{"formula": "lithium magnesium zirconium oxide LiMgZr₄O₆", "sg": "Pm", "xc": "ML-r2SCAN", "room-temperature resistivity [μΩ cm]": 66}
{"formula": "In₃AsPo₂", "sg": "Immm", "xc": "ML-PBEsol + SOC", "room-temperature resistivity [μΩ cm]": 23.2}
{"formula": "ErGa₂ intermetallic", "sg": "Fd3̄m", "xc": "ML-PBEsol", "room-temperature resistivity [μΩ cm]": 30.0}
{"formula": "SrZn2Ge2", "sg": "I4/mmm", "xc": "ML-r2SCAN", "room-temperature resistivity [μΩ cm]": 26.4}
{"formula": "PdLaSn₂ intermetallic", "sg": "Cmcm", "xc": "ML-PBEsol + SOC", "room-temperature resistivity [μΩ cm]": 35.3}
{"formula": "lanthanum nickel boride La₂Ni₂₁B₆", "sg": "Fm3̄m", "xc": "ML-PBEsol", "room-temperature resistivity [μΩ cm]": 29.4}
{"formula": "Hf₈Co₆OsRu intermetallic", "sg": "P3̄m1", "xc": "ML-r2SCAN", "room-temperature resistivity [μΩ cm]": 19.8}
{"formula": "Sr13Mg9Ga5Ge2", "sg": "I4/mmm", "xc": "ML-r2SCAN", "room-temperature resistivity [μΩ cm]": 93}
{"formula": "In2Hf5N3", "sg": "R-3m", "xc": "ML-r2SCAN", "room-temperature resistivity [μΩ cm]": 51}
{"formula": "molybdenum boride MoB₂", "sg": "I4₁/amd", "xc": "ML-PBEsol + SOC", "room-temperature resistivity [μΩ cm]": 10.6}
{"formula": "lanthanum zirconium niobium carbide La₅Zr₅Nb₂C₁₀", "sg": "C2/m", "xc": "ML-PBEsol", "room-temperature resistivity [μΩ cm]": 73}
{"formula": "La12Sc4Sb3As9S4", "sg": "Cmmm", "xc": "ML-r2SCAN", "room-temperature resistivity [μΩ cm]": 53}
{"formula": "Mn₅Cr₁₅B₂₄Sb₁₆", "sg": "Immm", "xc": "ML-PBEsol", "room-temperature resistivity [μΩ cm]": 80}
{"formula": "La₄CoAl intermetallic", "sg": "P2₁/m", "xc": "ML-r2SCAN", "room-temperature resistivity [μΩ cm]": 218}
{"formula": "TaPSe", "sg": "Immm", "xc": "ML-r2SCAN", "room-temperature resistivity [μΩ cm]": 63}
{"formula": "Nb₂Fe₃Co intermetallic", "sg": "R3̄m", "xc": "ML-r2SCAN", "room-temperature resistivity [μΩ cm]": 60}